Approximate values from a learned model for real and hypothetical materials (not first-principles results).

ML-r²SCAN+rVV10 with HSE06 band edges run on Cu3Au (111) deposited on fluorite-type BaF2 (111) finished: electron Schottky barrier = 3.69 eV
ML-r²SCAN+rVV10 with HSE06 band edges run on Au (001) deposited on X1 oxyorthosilicate-type La2SiO5 (−101) finished: electron Schottky barrier = 3.55 eV
ML-r²SCAN+rVV10 with HSE06 band edges run on W (110) deposited on Ti-terminated orthorhombic perovskite-type CaTiO3 (010) finished: electron Schottky barrier = 0.34 eV
ML-r²SCAN+rVV10 with HSE06 band edges run on RuAl (110) deposited on Ga2O3 (100) (β-gallia type) finished: electron Schottky barrier = 0.32 eV
ML-r²SCAN+rVV10 with HSE06 band edges run on CuPd (110) deposited on HfO2 (100) (polar orthorhombic hafnia type) finished: electron Schottky barrier = 2.21 eV
ML-r²SCAN+rVV10 with HSE06 band edges run on Ni (111) deposited on spinel-type ZnGa2O4 (001) finished: electron Schottky barrier = 1.24 eV
ML-r²SCAN+rVV10 with HSE06 band edges run on Cu(111) on Sn-ended CaSnO3(010) (orthorhombic perovskite structure) finished: electron Schottky barrier = 1.44 eV
ML-r²SCAN+rVV10 with HSE06 band edges run on Ca (111) deposited on wolframite-type MgWO4 (−111) finished: electron Schottky barrier = 0.47 eV
ML-r²SCAN+rVV10 with HSE06 band edges run on Pb (001) deposited on GeO2 (100) (rutile type) finished: electron Schottky barrier = -0.32 eV
ML-r²SCAN+rVV10 with HSE06 band edges run on Os (0001) deposited on Hf-terminated orthorhombic perovskite-type SrHfO3 (101) finished: electron Schottky barrier = 2.89 eV
ML-r²SCAN+rVV10 with HSE06 band edges run on Rh (111) deposited on rutile-type SnO2 (100) finished: electron Schottky barrier = 0.20 eV
ML-r²SCAN+rVV10 with HSE06 band edges run on CoAl (110) deposited on TiO2-terminated cubic perovskite-type BaTiO3 (001) finished: electron Schottky barrier = 0.03 eV
ML-r²SCAN+rVV10 with HSE06 band edges run on Pd (111) deposited on rock salt-type CaO (110) finished: electron Schottky barrier = 2.76 eV
ML-r²SCAN+rVV10 with HSE06 band edges run on Pd (001) deposited on TiO2-terminated cubic perovskite-type SrTiO3 (001) finished: electron Schottky barrier = 0.77 eV
ML-r²SCAN+rVV10 with HSE06 band edges run on Al (111) deposited on Zr-terminated orthorhombic perovskite-type SrZrO3 (010) finished: electron Schottky barrier = 1.26 eV
ML-r²SCAN+rVV10 with HSE06 band edges run on Ag (111) deposited on ilmenite-type MgTiO3 (10−14) finished: electron Schottky barrier = 1.19 eV
ML-r²SCAN+rVV10 with HSE06 band edges run on Bi (0001) deposited on ZrO2 (111) (baddeleyite type) finished: electron Schottky barrier = 1.42 eV
ML-r²SCAN+rVV10 with HSE06 band edges run on Sr(001) on TeO2(100) (paratellurite structure) finished: electron Schottky barrier = 1.46 eV
ML-r²SCAN+rVV10 with HSE06 band edges run on Ru(0001) on BP(110) (zinc blende structure) finished: electron Schottky barrier = 1.39 eV
ML-r²SCAN+rVV10 with HSE06 band edges run on Al (111) deposited on orthorhombic perovskite-type NaTaO3 (120) finished: electron Schottky barrier = -0.17 eV
ML-r²SCAN+rVV10 with HSE06 band edges run on Tl (0001) deposited on SiC (10−10) (4H type) finished: electron Schottky barrier = 1.71 eV
ML-r²SCAN+rVV10 with HSE06 band edges run on Tl (0001) deposited on zabuyelite-type Li2CO3 (001) finished: electron Schottky barrier = 3.04 eV
ML-r²SCAN+rVV10 with HSE06 band edges run on Zr(0001) on Ca-ended CaZrO3(010) (orthorhombic perovskite structure) finished: electron Schottky barrier = 0.90 eV
ML-r²SCAN+rVV10 with HSE06 band edges run on V (110) deposited on wolframite-type MgWO4 (010) finished: electron Schottky barrier = 0.55 eV